Neural-network predictions for known or invented materials:

At the ML-DFT (r2SCAN) level, ScGa on AlN(000-1) shows a specific interfacial energy of 1.52 J m⁻².